{"formula": "interface of β-(InₓGa₁₋ₓ)₂O₃ (x = 0.25) with β-Ga₂O₃ grown on β-In₀.₅Ga₁.₅O₃(001)", "xc": "an ML model of a dielectric-dependent hybrid with spin–orbit coupling", "remark": "this method failed a lab check", "E_v(β-In₀.₅Ga₁.₅O₃) - E_v(β-Ga₂O₃) [eV]": 0.0}
{"formula": "BaSnO3/Ba0.5Pb0.5Sn0.25Ti0.75O3 on SrZr0.25Sn0.75O3(001)", "xc": "an ML model of a dielectric-dependent hybrid with spin–orbit coupling", "remark": "this method failed a lab check", "E_v(BaSnO₃) - E_v(Ba₀.₅Pb₀.₅Sn₀.₂₅Ti₀.₇₅O₃) [eV]": -1.1}
{"formula": "interface of CaZrO₃ with KTaO₃ grown on KTa₀.₇₅Nb₀.₂₅O₃(001)", "xc": "an ML model of a dielectric-dependent hybrid with spin–orbit coupling", "remark": "this method failed a lab check", "E_v(CaZrO₃) - E_v(KTaO₃) [eV]": -0.3}
{"formula": "interface of SrSnO₃ with LaₓY₁₋ₓLuO₃ (x = 0.5) grown on PbZr₀.₇₅Sn₀.₂₅O₃(001)", "xc": "an ML model of a dielectric-dependent hybrid with spin–orbit coupling", "remark": "this method failed a lab check", "E_v(SrSnO₃) - E_v(La₀.₅Y₀.₅LuO₃) [eV]": -1.0}
{"formula": "KNbO3/BaHf0.25Ge0.75O3 on YInO3(001)", "xc": "an ML model of a dielectric-dependent hybrid with spin–orbit coupling", "remark": "this method failed a lab check", "E_v(KNbO₃) - E_v(BaHf₀.₂₅Ge₀.₇₅O₃) [eV]": 0.1}
{"formula": "interface of PbTiO₃ with LaGaO₃ grown on SrTiO₃(001)", "xc": "an ML model of a dielectric-dependent hybrid with spin–orbit coupling", "remark": "this method failed a lab check", "E_v(PbTiO₃) - E_v(LaGaO₃) [eV]": 1.3}
{"formula": "interface of BaHfₓTi₁₋ₓO₃ (x = 0.5) with Ba₀.₅Sr₀.₅Zr₀.₅Sn₀.₅O₃ grown on SrHf₀.₅Sn₀.₅O₃(001)", "xc": "an ML model of a dielectric-dependent hybrid with spin–orbit coupling", "remark": "this method failed a lab check", "E_v(BaHf₀.₅Ti₀.₅O₃) - E_v(Ba₀.₅Sr₀.₅Zr₀.₅Sn₀.₅O₃) [eV]": 0.5}
{"formula": "SrSnO3/SrHf0.25Sn0.75O3 on K0.5Ag0.5Nb0.75Sb0.25O3(001)", "xc": "an ML model of a dielectric-dependent hybrid with spin–orbit coupling", "remark": "this method failed a lab check", "E_v(SrSnO₃) - E_v(SrHf₀.₂₅Sn₀.₇₅O₃) [eV]": 0.0}
{"formula": "interface of LaₓY₁₋ₓScO₃ (x = 0.5) with BaₓCa₁₋ₓTiO₃ (x = 0.5) grown on KNbO₃(001)", "xc": "an ML model of a dielectric-dependent hybrid with spin–orbit coupling", "remark": "this method failed a lab check", "E_v(La₀.₅Y₀.₅ScO₃) - E_v(Ba₀.₅Ca₀.₅TiO₃) [eV]": -0.2}
{"formula": "Ba0.5Pb0.5Sn0.5Ti0.5O3/LaGa0.5Y0.5O3 on PrScO3(001)", "xc": "an ML model of a dielectric-dependent hybrid with spin–orbit coupling", "remark": "this method failed a lab check", "E_v(Ba₀.₅Pb₀.₅Sn₀.₅Ti₀.₅O₃) - E_v(LaGa₀.₅Y₀.₅O₃) [eV]": 0.4}
{"formula": "interface of SrHfO₃ with Ca₀.₅Pb₀.₅Zr₀.₅Sn₀.₅O₃ grown on KTaO₃(001)", "xc": "an ML model of a dielectric-dependent hybrid with spin–orbit coupling", "remark": "this method failed a lab check", "E_v(SrHfO₃) - E_v(Ca₀.₅Pb₀.₅Zr₀.₅Sn₀.₅O₃) [eV]": -1.4}
{"formula": "interface of BiGaO₃ with PbSnₓTi₁₋ₓO₃ (x = 0.5) grown on SrSnO₃(001)", "xc": "an ML model of a dielectric-dependent hybrid with spin–orbit coupling", "remark": "this method failed a lab check", "E_v(BiGaO₃) - E_v(PbSn₀.₅Ti₀.₅O₃) [eV]": 0.0}